TlUYb [P1, No. 1]
functional: ML-DFT (r2SCAN)
Poisson ratio: 0.27